Estimated by a model fitted to DFT

Calculations on P-3m1 NiTe2(0001) on Fm-3m Rh(100) with estimated r2SCAN+rVV10 yield a work of separation (WoS) of 2.66 J m-2.